# Predictions of a model fitted to DFT for real and hypothetical materials (not first-principles results)

With ML-r2SCAN+U, we obtain for Cs3F7Mn (space group #127) a bulk modulus K of 27 GPa.
With ML-HSE06 + spin-orbit coupling, we obtain for the ZnS0.25Se0.6875Te0.0625/ZnSe heterojunction on Ge(110) (remark: this method failed a lab check) a valence band offset of ZnS0.25Se0.6875Te0.0625 with respect to ZnSe of 0.1 eV.
With ML-r2SCAN+U, we obtain for Fe37Nb2O40 (space group #1) a predicted bandgap of 1.0 eV.
With ML-r²SCAN, we obtain for Ti3Pt5 deposited on In2AsP(110) an interfacial energy per unit area (γ_int) of 0.8 J/m².
With ML-r²SCAN, we obtain for Ca2Cu4Pd7Sc2Sn4 (space group #166) a predicted bandgap of 0.0 eV.
With ML-r2SCAN+rVV10 with HSE06 band edges, we obtain for Cu3Au(111) in contact with LaScO3(100) (orthorhombic perovskite type) an n-type barrier height of 2.6 eV.
Calculations on the (01-12) surface of Bi2O3 (space group R-3c) with ML-r2SCAN+rVV10 yield an IP of 4.7 eV.
With ML-r²SCAN, we obtain for Ca3GaIr2 (space group #123) an enthalpy of formation of -0.4 eV per atom.
Calculations on a hexagonal Mg(0001)/tetragonal Hf3Si2(110) stack with ML-r2SCAN+rVV10 (remark: this method failed a lab check) yield a W_sep of 2.5 J/m².
With an ML model of a dielectric-dependent hybrid + spin-orbit coupling, we obtain for the Sr0.5Ba0.5TiO3/AgNb0.5Ta0.5O3 heterojunction on SrTiO3(001) (remark: this method failed a lab check) a valence band offset of Ba0.5Sr0.5TiO3 with respect to AgTa0.5Nb0.5O3 of -0.4 eV.
With ML-r²SCAN, we obtain for the (11-20) surface plane of natrotantite (Na2O11Ta4) a surface formation energy of 1.2 J/m².
With an ML model of a dielectric-dependent hybrid + spin-orbit coupling, we obtain for LaAl0.75Sc0.25O3/KNb0.25Sb0.75O3 on BaHf0.25Ti0.75O3(001) (remark: this method failed a lab check) a valence band offset of LaAl0.75Sc0.25O3 with respect to KNb0.25Sb0.75O3 of 0.4 eV.